Surrogate-model predictions

Formula & Theory & Remark & Work of separation per unit area [J/m²] \\
\hline
Pnma ZrPtGe(001) on Pmn21 AgCd2GaS4(010) & estimated r²SCAN+rVV10 & this method failed a lab check: work of separation & 1.63 \\